lanthanum(III) chloride in P63mc, #186 by ML-r²SCAN and r²SCAN+rVV10 -> n_max − n_min 0.055